Machine-learning estimates, not calculations

Calculations on I4/mmm NbGa3(101) on P63/mmc MoSe2(0001) with ML-estimated r2SCAN+rVV10 (remark: this method failed a lab check: work of separation) yield a work of separation W_sep of 0.5 J m-2.